Surrogate-model predictions

Compound; Method; Remark; Work of separation [J/m²]
P6/mmm ScB2(0001) on P212121 BaGeO3(001); estimated r2SCAN+rVV10; this method failed a lab check: work of separation; 1.1
I-42m Cu2CdSnS4(001) on Fm-3m SrSe(100); estimated r2SCAN+rVV10; -; 0.5
P4/mmm MnIr(110)/P21/c La2SiO5(100); estimated r2SCAN+rVV10; this method failed a lab check: work of separation; 1.3
Cmc21 HfGeTe4(010)/Pa-3 MgTe2(110); estimated r2SCAN+rVV10; -; 0.2
Fm-3m Rh2P(110)/P-4m2 HgCdTe2(100) [zincblende (110)]; estimated r2SCAN+rVV10; this method failed a lab check: work of separation; 1.5
Cmcm ScGe2(010)/Cmce P(010); estimated r2SCAN+rVV10; this method failed a lab check: work of separation; 1.5
P63/mmc Mo2GaC(10-12) on I4/mcm V5Si3(100); estimated r2SCAN+rVV10; -; 4.2
Fm-3m ScSb(100)/Fm-3m Th(100); estimated r2SCAN+rVV10; -; 1.7
Fm-3m HfO2(111)/F-43m SiC(110); estimated r2SCAN+rVV10; -; 2.2
Fm-3m TiN(100) on I-42d AgGaTe2(110); estimated r2SCAN+rVV10; this method failed a lab check: work of separation; 0.7
Pm-3m TiIr3(111)/P6/mmm SrPd5(0001); estimated r2SCAN+rVV10; -; 4.4
Aea2 Si2CN4(100)/I4/mmm Ca4Bi2O(001); estimated r2SCAN+rVV10; -; 0.9
I41/amd Mo2N(101) on P-3m1 Ni2In3(10-10); estimated r2SCAN+rVV10; -; 4.3
I4/mmm Bi2O2Se(101)/Pm-3m BaSnO3(110); estimated r2SCAN+rVV10; -; 0.6
P63/mmc Mg(10-10)/Pnma IrGe(101); estimated r2SCAN+rVV10; -; 2.4
Im-3m Ta(110)/P63mc CdS(0001)B; estimated r2SCAN+rVV10; this method failed a lab check: work of separation; 3.2